A machine-learned model estimated all of the following values to approximate the stated functional; they are not calculations or measurements. Some random noise has been added.

The ML-r2SCAN+rVV10 prediction for the relaxed separation work (lower of the values for leaving the impurity on the film or on the substrate) of the Ag(001)/tugarinovite-structured WO$_{2}$(111) interface with a sheet density of 8.2e14 B atoms per cm² (remark: this method has passed no lab check, and failed one on pairs that react) is 1.2 J/m2.
The trap binding energy (last interstitial only, all species neutral, positive if trapped) for the Li_i defect added to the vacancy-centred Zn3V cluster in diamond-cubic Ge (Fd-3m), according to ML-HSE06 hybrid DFT, is 1.3 eV.
Here the association energy (neutral defects, energy released on pairing) for Ru on Si's site next to interstitial Ni in diamond cubic Si (Fd-3m) is given by ML-HSE06 hybrid DFT as about 1.8 eV.
If you need the relaxed work of separation (impurity left on the energetically preferred surface) for a film of Ni(111) on Hf-ended orthorhombic perovskite-structured SrHfO$_{3}$(101) with Zr at 1/2 monolayer coverage at the interface (remark: not checked against measurements), ML-r2SCAN meta-GGA gives 1.7 J/m2.
The table lists the ML-HSE06 hybrid DFT E$_{bind}$ (neutral defects, energy released on pairing) for a defect pair of Zr at an interstitial site and a Br-for-Ge substitution in zinc-blende Si$_{0.5}$Ge$_{0.5}$ (ordered alloy) as 2.7 eV.
[ML-HSE06 hybrid DFT] The defect binding energy (pair and separate parts all uncharged, positive means bound) for a pair of adjacent defects in 1L WSe$_{2}$ comprising an extra N atom on the monolayer and the Cl-on-Se substitution is 0.3 eV.
For Ir(111) on In$_{2}$O$_{3}$(0001) (corundum type) with N at 5.1 atoms per nm² between them (remark: this method failed a lab check: a work of adhesion's change between two substrates), the ML-r2SCAN+rVV10 interfacial work of separation (both surfaces relaxed, impurity retained by the one that binds it more strongly) is 0.66 J/m2.
Turning to interstitial Pd next to interstitial vanadium in CaF2 (Fm-3m), the ML-HSE06 hybrid DFT binding energy of the complex (neutral pair from neutral constituents, energy cost of separating the pair) amounts to 0.7 eV.
The short answer is that the ML-r2SCAN meta-GGA work of adhesion (energy per area to part the interface into relaxed surfaces, leaving the impurity where the energy is lower) for the Ru(0001)/fluorite-structured SrF$_{2}$(111) boundary decorated with a sheet density of 1.2e15 Mn atoms per cm² (remark: not checked against measurements) is 0.7 J/m2.
If ML-r2SCAN meta-GGA is used for the Al interstitial at the interface of Si(100) with an overlayer of a-Ba$_{0.8}$La$_{0.2}$O$_{1.1}$ (remark: an idealized interface; a learned potential made the glass), the resulting interface segregation energy (lowest-energy interface site minus semiconductor bulk site) is about -3.3 eV.
Modelling interstitial S trapped by a dopant-vacancy complex of composition B4V in α-Ge with ML-HSE06 hybrid DFT, one finds that the capture energy (drop in energy on adding one neutral interstitial to the neutral cluster) is 4.95 eV.
In ML-r2SCAN meta-GGA, the bulk-to-interface transfer energy (dopant energy at the best interface site minus that in the semiconductor) associated with S substituting for Si at the buried interface of Ni-covered SiGe(110) (remark: an idealized interface) is -2.1 eV.
Estimated binding energy (positive means attraction) for neutral defects for Ag on Zn's site next to interstitial Mo in ZnTe (F-43m) (ML-HSE06 hybrid DFT): 2.4 eV.
Going by ML-r2SCAN meta-GGA, the interface segregation energy (lowest-energy interface site minus semiconductor bulk site) for an interface between WC (WC type) and Si(100) containing an extra Pd atom between lattice sites (remark: an idealized interface) should be -1.5 eV.
With exchange and correlation described by ML-HSE06 hybrid DFT, the binding energy E_b for neutral pair from neutral constituents (> 0 is attractive) for interstitial N next to interstitial Zn in 2H-MoS2 (P63/mmc) is 2.3 eV.
